Values estimated by a neural network (not calculations).

1. Y2FeRhO6 [P21/c], (110) surface: ML-DFT-r2SCAN surface formation energy 1.70 J/m2